MgGeSb<sub>2</sub> (P1, no. 1); ML-HSEsol; low-frequency dielectric constant 13.6
Ag<sub>2</sub>H<sub>2</sub>P<sub>2</sub>O<sub>7</sub> (Fddd, no. 70); ML-r2SCAN and HSE06; low-frequency dielectric constant 7.4
Cs4OCl2 (Cmmm); ML-DFT-r2SCAN; low-frequency dielectric constant 7.6
Rb<sub>4</sub>Mn<sub>3</sub>ZrO<sub>2</sub>F<sub>10</sub> (P4/mmm, no. 123); ML-r2SCAN and r2SCAN+rVV10; low-frequency dielectric constant 13.0
NiMn<sub>3</sub>(PO<sub>4</sub>)<sub>6</sub> (P1, no. 1); ML-r2SCAN+U and HSE06; low-frequency dielectric constant 10.8
Mg<sub>8</sub>CdZn<sub>3</sub>Te<sub>12</sub> (P1, no. 1); ML-DFT-r2SCAN; low-frequency dielectric constant 8.3
tetragonal inverse spinel Zn<sub>2</sub>GeO<sub>4</sub>; ML-DFT-HSE06; low-frequency dielectric constant 10.8
Na<sub>7</sub>NbO<sub>6</sub> (R3, no. 146); ML-DFT-r2SCAN; low-frequency dielectric constant 9.3
C18H12N4 (P-1); ML-DFT-r2SCAN; low-frequency dielectric constant 4.08
rhombohedral SrUO<sub>4</sub>; ML-DFT-HSE06; low-frequency dielectric constant 17.5
CuZr<sub>2</sub>N<sub>3</sub> (Pnma, no. 62); ML-DFT-r2SCAN; low-frequency dielectric constant 48.7
Rb<sub>5</sub>CoO<sub>2</sub>Se (I-4m2, no. 119); ML-r2SCAN+rVV10 and HSE06; low-frequency dielectric constant 9.6
La<sub>2</sub>Gd<sub>2</sub>Si<sub>2</sub>O<sub>7</sub>S<sub>3</sub> (I4<sub>1</sub>/amd, no. 141); ML-DFT-r2SCAN; low-frequency dielectric constant 17.8
BaMg<sub>2</sub>Al<sub>2</sub>N<sub>4</sub> (Cm, no. 8); ML-DFT-r2SCAN; low-frequency dielectric constant 14.7
B<sub>2</sub>(SO<sub>4</sub>)<sub>3</sub> (R-3c, no. 167); ML-DFT-r2SCAN; low-frequency dielectric constant 4.44
Be<sub>10</sub>Zn<sub>3</sub>Cd<sub>5</sub>Ge<sub>2</sub>Se<sub>20</sub> (P2<sub>1</sub>, no. 4); ML-r2SCAN and r2SCAN+rVV10; low-frequency dielectric constant 11.0
MnSiP<sub>5</sub> (P-1, no. 2); ML-DFT-r2SCAN; low-frequency dielectric constant 23.2
ZnAl2SnAs4 (I-42m); ML-r2SCAN and r2SCAN+rVV10; low-frequency dielectric constant 12.2
Bi<sub>5</sub>H<sub>9</sub>C<sub>5</sub>SN<sub>4</sub>Cl (P-1, no. 2); ML-r2SCAN+rVV10 and HSE06; low-frequency dielectric constant 14.5
BaNbAlO5 (P-4m2); ML-DFT-r2SCAN; low-frequency dielectric constant 19.3
Sr<sub>3</sub>VS<sub>2</sub>ClO<sub>3</sub> (Cm, no. 8); ML-r2SCAN and r2SCAN+rVV10; low-frequency dielectric constant 9.7
Li<sub>5</sub>Te<sub>5</sub>I<sub>2</sub>Br<sub>3</sub>O<sub>10</sub> (Imm2, no. 44); ML-r2SCAN+U; low-frequency dielectric constant 21.8
PbLaCuS<sub>3</sub> (P2<sub>1</sub>/c, no. 14); ML-r2SCANh; low-frequency dielectric constant 33.2
CsInSb<sub>3</sub>As (P1, no. 1); ML-DFT-r2SCAN; low-frequency dielectric constant 12.7
Rb<sub>2</sub>YAcS<sub>4</sub> (P2/m, no. 10); ML-r2SCAN and r2SCAN+rVV10; low-frequency dielectric constant 11.3
TlBe2F5 (C2/c); ML-r2SCAN and HSE06; low-frequency dielectric constant 9.2
Ba<sub>3</sub>LaCuAs<sub>4</sub> (P2<sub>1</sub>/c, no. 14); ML-DFT-r2SCAN; low-frequency dielectric constant 22.1
RbScGeP<sub>2</sub>S<sub>10</sub> (P3m1, no. 156); ML-HSEsol; low-frequency dielectric constant 8.1
Ba<sub>3</sub>ZrUCr<sub>2</sub>O<sub>10</sub> (P2/c, no. 13); ML-r2SCAN+U and HSE06; low-frequency dielectric constant 21.5
Rh<sub>6</sub>WO<sub>12</sub> (R-3, no. 148); ML-r2SCANh; low-frequency dielectric constant 19.7
MgNi(SiO<sub>3</sub>)<sub>2</sub> (R-3, no. 148); ML-r2SCAN+U and HSE06; low-frequency dielectric constant 7.5
ZrBr<sub>2</sub> (P6<sub>3</sub>/mmc, no. 194); ML-HSEsol; low-frequency dielectric constant 9.3